# Estimates from a network trained on simulations (not first-principles results)

[ML-r2SCAN+rVV10] LiTlS in P4/nmm: CB1–CB2 separation = 0.8 eV
[ML-r²SCAN] Ra2NiSi2O7 in C2/c: CB1–CB2 separation = 0.0 eV
[ML-r2SCAN+rVV10] C2H10N2O12P4Zn3 in C2/c: CB1–CB2 separation = 0.9 eV
[ML-r²SCAN] trigonal Ag₃O₈Ta₂Y in P3̄m1: CB1–CB2 separation = 1.4 eV
[ML-r²SCAN] monoclinic AgAsS in P2₁/c: CB1–CB2 separation = 0.3 eV
[ML-r²SCAN] monoclinic Ag₂As₂Na₃Rb in Pm: CB1–CB2 separation = 0.4 eV
[ML-r2SCAN+rVV10] triclinic B₁₃Cl₂H₁₂N₄OZn in P1̄: CB1–CB2 separation = 0.1 eV
[ML-r²SCAN] Ce(BrO3)2F2 in Pna21: CB1–CB2 separation = 0.0 eV
[ML-r²SCAN] LaNdS6O21 in P-1: CB1–CB2 separation = 0.0 eV
[ML-r2SCAN+rVV10] monoclinic Cd₂MgS₃ in Cc: CB1–CB2 separation = 1.6 eV
[ML-r2SCAN+rVV10] cubic LaMg₃Sb₃ in P23: CB1–CB2 separation = 0.0 eV
[ML-r2SCAN+rVV10] monoclinic Cl₆IrRh in C2: CB1–CB2 separation = 0.1 eV
[ML-r2SCAN+rVV10] cubic Cd₃Cs₂KLa₃Se₉ in F4̄3m: CB1–CB2 separation = 0.3 eV
[ML-r2SCAN+rVV10] monoclinic OS₂Sb₂ in C2/m: CB1–CB2 separation = 0.4 eV
[ML-r2SCAN+rVV10] monoclinic BaCs₂Pa₂S₇ in Pm: CB1–CB2 separation = 0.0 eV
[ML-r2SCAN+rVV10] trigonal BrPPo in P3m1: CB1–CB2 separation = 1.3 eV
[ML-r2SCAN+rVV10] triclinic C₁₂H₁₃F₅O₂Se in P1̄: CB1–CB2 separation = 0.1 eV
[ML-r2SCAN+rVV10] tetragonal BiNa₂ScTe₄ in I4̄: CB1–CB2 separation = 0.1 eV
[ML-r²SCAN] tetragonal FNa₃O₄Se in I4/mcm: CB1–CB2 separation = 1.7 eV
[ML-r²SCAN] rhombohedral La₂O₁₂S₃ in R3̄c: CB1–CB2 separation = 0.0 eV
[ML-r2SCAN+rVV10] monoclinic F₂Pb in P2₁/c: CB1–CB2 separation = 0.2 eV
[ML-r²SCAN] trigonal AcBe₂H₈Na in P3̄: CB1–CB2 separation = 0.3 eV
[ML-r2SCAN+rVV10] Cs3RbTa2I10Cl2 in I4mm: CB1–CB2 separation = 0.1 eV
[ML-r²SCAN] Cd6SeS5 in C2/m: CB1–CB2 separation = 2.2 eV
[ML-r²SCAN] tetragonal Ag₂Cs₂S₅Te in P4₂/mnm: CB1–CB2 separation = 0.0 eV
[ML-r2SCAN+rVV10] rhombohedral C₈H₂₄O₁₂Pt₈ in R3̄: CB1–CB2 separation = 0.1 eV
[ML-r2SCAN+rVV10] monoclinic CdMgSSe in Cc: CB1–CB2 separation = 1.6 eV
[ML-r²SCAN] Sr2Zn7F18 in P-1: CB1–CB2 separation = 2.2 eV
[ML-r²SCAN] orthorhombic Ag₃BrSe in Cmcm: CB1–CB2 separation = 1.4 eV
[ML-r2SCAN+rVV10] triclinic CdH₁₈O₁₂P₁₄S₂ in P1̄: CB1–CB2 separation = 0.1 eV
[ML-r²SCAN] tetragonal MgNiO₂ in I4̄2d: CB1–CB2 separation = 0.5 eV
[ML-r2SCAN+rVV10] orthorhombic AlBr₄NS₂ in Pnma: CB1–CB2 separation = 0.0 eV